Surrogate-model predictions

formula, symmetry, system, method, remark, result
monoclinic Ga2O3, -, Ga-site Lu paired with Ga-site Mo, ML-predicted HSE06, shallow levels aren't counted, (+1/+2) charge transition level above the VBM 2.03 eV
α-quartz GeO2, P3121, Cu on Ge's site next to P on O's site, surrogate HSE06, shallow levels aren't counted, (-1/0) charge transition level above the VBM 3.25 eV
ordered Hf0.5Zr0.5O2, Pc, "Hf-site Sr paired with Hf-site W, compositionally ordered alloy", estimated HSE06, shallow levels aren't counted, (-3/-2) charge transition level above the VBM 5 eV
molybdenite (MoS2), P6_3/mmc, Mo-site Ge paired with interstitial H, estimated HSE06, shallow levels aren't counted, (-1/0) charge transition level above the VBM 0.09 eV
diamond cubic Si, Fd-3m, substitutional Sb atom paired with interstitial Cu, ML-estimated HSE06, shallow levels aren't counted, (+1/+2) charge transition level above the VBM 0.63 eV
alpha-Al2O3, -, Al-site Ca paired with Al-site Fe, ML-estimated HSE06, shallow levels aren't counted, (+1/+2) charge transition level above the VBM 0.24 eV
InGaZnO4 (indium gallium zinc oxide), P2/m, "Ga-site Fe paired with In-site Y, compositionally ordered alloy", ML-predicted HSE06, shallow levels aren't counted, (0/+1) charge transition level above the VBM 0.41 eV
α-quartz SiO2, -, Si-site Ba paired with Si-site Ge, ML-estimated HSE06, shallow levels aren't counted, (-2/-1) charge transition level above the VBM 3.43 eV